Properties predicted by machine learning for real and hypothetical materials:

* FeGaSn (space group No. 47): ML-r²SCAN product of resistivity and mean free path 23.4 ×10⁻¹⁶ Ω m²
* Tm2HfZn6 (space group No. 191): ML-r²SCAN elastic constant C44 68.8 GPa
* Cu3Au(111) bonded to Sr-ended strontium hafnate (101): ML-r2SCAN+rVV10 (remark: this method failed a lab check) W_ad (capped at 2γ_metal) 0.99 J m-2
* CaZr(AsO4)2 (space group No. 119), T/K = 300: ML-r²SCAN heat-capacity-weighted mean anharmonic linewidth relative to frequency (%) 1.58